Properties predicted by machine learning (not first-principles results):

[ML-r2SCAN+rVV10] glassy BAlSiOxNy (B:Al:Si = 52:33:15, O:N = 62:38) (remark: a learned potential made the glass): Young's modulus = 110 GPa
[ML-r2SCAN+rVV10] amorphous Si70Zr30 oxide (remark: a learned potential made the glass): Young's modulus = 71 GPa
[ML-r2SCAN+rVV10] amorphous C69Zr31 oxide (remark: a learned potential made the glass): Young's modulus = 57 GPa
[ML-r2SCAN+rVV10] glassy Ag0.18Se0.82 (remark: a learned potential made the glass): Young's modulus = 21.5 GPa
[ML-r2SCAN+rVV10] amorphous Y35Si35K30 oxide (remark: a learned potential made the glass): Young's modulus = 61 GPa
[ML-r2SCAN+rVV10] glassy AlZrOxNy (Al:Zr = 88:12, O:N = 29:71) (remark: a learned potential made the glass): Young's modulus = 202 GPa
[ML-r2SCAN+rVV10] amorphous Y76Ni17Si7 oxide (remark: a learned potential made the glass): Young's modulus = 109 GPa
[ML-r2SCAN+rVV10] amorphous Sn57W21Al18Zn4 oxide (remark: a learned potential made the glass): Young's modulus = 106 GPa